# Values estimated by a neural network for known or invented materials

Ba1 Cd1 Se1 Te1 (R3m) by ML-HSEsol → formation energy -1.36 eV/atom